Estimates, from a fitted model

Columns: ML-estimated surface electron affinity [eV]; ML-estimated static dielectric constant; ML-estimated thermal conductivity κ [W/(m K)]
Cu$_{1.7}$Ag$_{0.1}$S | 3.66 13.2 0.81
CdH$_{4}$C$_{3}$SCo$_{3}$Cl | 3.82 8.0 3.29
AsF4 | 3.63 6.8 1.47
CdKSb | 2.60 15.0 1.64
Br$_{0.8}$Tl$_{0.2}$ | 5.02 8.8 0.448
TiP$_{2}$Se$_{6}$ | 4.55 13.1 1.63
SnS$_{0.95}$Se$_{0.05}$ | 3.88 31.5 1.19
TeBr$_{2}$ | 4.41 10.4 0.97
AuAsO$_{4}$ | 5.43 5.8 7.0
Cd$_{6}$SiAg$_{4}$Ge$_{2}$Se$_{14}$ | 4.58 11.1 0.488
SrH$_{6}$OI$_{3}$N$_{3}$ | 2.71 6.5 0.82
Zn$_{3}$As$_{1.3}$P$_{0.7}$ | 3.70 17.2 2.53
SrSe0.9S0.1 | 2.01 9.7 4.72
Ir$_{6}$Ni$_{3}$As$_{4}$S$_{22}$ | 4.77 15.0 3.85
Rb3Ca2H9Pd | 1.01 9.0 2.11
Zn$_{0.91}$Mg$_{0.09}$O | 4.49 8.1 14.6